Estimates for ideal, clean interfaces

ML-r2SCAN+rVV10 predicts that a Pt2Si(112)/cubic GeTe(100) stack (remark: this method failed a lab check: work of separation) has a work of separation of 1.4 J m-2.

ML-r2SCAN+rVV10 predicts that P63/m Nb3S4(10-10) on F-43m ZnTe(110) (remark: this method failed a lab check: work of separation) has a work of separation of 0.8 J m-2.

ML-r2SCAN+rVV10 gives Pt(111) on Al-ended Nb2AlC(0001) (211 MAX structure) (remark: this method has passed no lab check, and failed one on pairs that react) a work of separation of 5.2 J m-2.

ML-r2SCAN+rVV10 gives a TaSb2(20-1)/Ru(0001) stack a work of separation of 2.9 J m-2.

ML-r2SCAN+rVV10 gives I4/mcm W2B(101) on Pnma PdGe(101) a work of separation of 3.6 J m-2.

ML-r2SCAN+rVV10 predicts that a BaBr2(100)/SrO(100) stack has a work of separation of 0.3 J m-2.

ML-r2SCAN+rVV10 gives a TiGa3(112)/Ni(110) stack a work of separation of 4.3 J m-2.

ML-r2SCAN+rVV10 gives an α-W(100)/BeO(11-20) stack (remark: this method failed a lab check: work of separation) a work of separation of 2.3 J m-2.

ML-r2SCAN+rVV10 gives a WP2(021)/TiSi(210) stack a work of separation of 2 J m-2.

ML-r2SCAN+rVV10 predicts that a TaN(10-10) [P-62m]/HfB12(111) stack has a work of separation of 5.1 J m-2.

ML-r2SCAN+rVV10 predicts that a PtGe2(110)/NbB(001) stack has a work of separation of 3.1 J m-2.

ML-r2SCAN+rVV10 gives the Li(110)–AlPO4(10−12) interface (remark: this method failed a lab check: a work of adhesion's change between two substrates) a work of separation of 1.8 J m-2.

ML-r2SCAN+rVV10 gives a PtSi(011)/Pd(111) stack a work of separation of 3.7 J m-2.

ML-r2SCAN+rVV10 gives a Pd2Ge(10-10)/BaMg2Sb2(0001) stack (remark: this method failed a lab check: work of separation) a work of separation of 1.6 J m-2.

ML-r2SCAN+rVV10 predicts that a CdTe(111)A/InS(010) stack has a work of separation of 0.7 J m-2.

ML-r2SCAN+rVV10 gives the Pt(111)–ZrN(001) interface (remark: this method has passed no lab check, and failed one on pairs that react) a work of separation of 4 J m-2.

ML-r2SCAN+rVV10 gives a PtSi(011)/KZnF3(110) stack (remark: this method failed a lab check: work of separation) a work of separation of 0.9 J m-2.

ML-r2SCAN+rVV10 predicts that Pm-3m RuAl(111) on P-3m1 Ta2C(0001) has a work of separation of 5.4 J m-2.

ML-r2SCAN+rVV10 gives P63/mmc Zn(0001) on Fm-3m CaF2(111) (remark: this method failed a lab check: work of separation) a work of separation of 0.4 J m-2.

ML-r2SCAN+rVV10 gives a CaNb2O6(100)/Ag2ZnSnS4(001) stack a work of separation of 1.3 J m-2.

ML-r2SCAN+rVV10 predicts that a SrAg5(11-21)/FeP2(001) stack (remark: this method failed a lab check: work of separation) has a work of separation of 2 J m-2.

ML-r2SCAN+rVV10 predicts that a hexagonal NbN(10-11)/WSe2(0001) stack (remark: this method failed a lab check: work of separation) has a work of separation of 1.5 J m-2.

ML-r2SCAN+rVV10 gives Fd-3m YPt2(111) on P63/mmc Dy(0001) a work of separation of 3.5 J m-2.

ML-r2SCAN+rVV10 predicts that a TbMg(100)/Ti3InN(100) stack has a work of separation of 2.6 J m-2.

ML-r2SCAN+rVV10 gives a Co2FeAl(110)/PtCoO2(01-12) stack a work of separation of 3 J m-2.

ML-r2SCAN+rVV10 predicts that a LaSb(100)/Ta4N5(001) stack has a work of separation of 1.7 J m-2.

ML-r2SCAN+rVV10 predicts that a Mo2N(001)/Nb3B2(110) stack has a work of separation of 4.4 J m-2.

ML-r2SCAN+rVV10 gives a ScNiBi(100)/SnF3(100) stack a work of separation of 1 J m-2.

ML-r2SCAN+rVV10 gives an Os(10-10)/Ni(100) stack a work of separation of 5 J m-2.

ML-r2SCAN+rVV10 gives a Cr3C2(001)/NaMgF3(101) stack (remark: this method failed a lab check: work of separation) a work of separation of 1 J m-2.

ML-r2SCAN+rVV10 gives Fm-3m Ir(100) on Pm-3m TbHg(111) a work of separation of 4.5 J m-2.

ML-r2SCAN+rVV10 gives Fm-3m Ag(110) on Pm-3m TaIr3(100) a work of separation of 3.6 J m-2.